Estimates, from a fitted model

# ML-estimated melting point [kelvin]
BHg: 824
B6H3SSe2: 696
CsTcO4: 816
LaC (space group Pm-3m): 2015
SbSnBr: 647
Cs2Se: 919
GdTb₂Cs₆I₃Br₁₂: 995
Sr₃S₂₂: 597
Pb2S7: 835
YGe₂: 1400
Eu0.9Ba0.1O (space group Fm-3m): 2208
NiMg: 1271
NaH₄SNO₅: 593
RbZnI3 (space group Pm-3m): 653
Ir₈In₉Dy₂₆: 1424
MgYb: 958
AgKS (space group Fm3̄m, cubic): 1054
ZrSn2I12: 534
Ta₀.₄₂Al₀.₅₈: 1981
Co3Sn2F10: 933
Tm2Ni3Si5: 1668
MnSc2O4: 2278
Gd₂Si₁₇: 1233
NbLi₃S₄: 1106